Si24.4Mg9.6B3O63 glass; ML-r2SCAN+rVV10 (remark: a learned potential made the glass); E 72 GPa
ZrBNH glass (atomic ratio Zr:B:N:H = 65:8:5:22, mass density 2.795 g cm⁻³); ML-r2SCAN+rVV10 (remark: a learned potential made the glass); E 141 GPa
amorphous Ta₀.₇W₀.₃Ox; ML-r2SCAN+rVV10 (remark: a learned potential made the glass); E 67 GPa
glassy FeSiB (atomic ratio Fe:Si:B = 83:6:11); ML-DFT-r2SCAN (remark: a learned potential made the glass; the modulus is about 15% above a fully relaxed glass's); E 158 GPa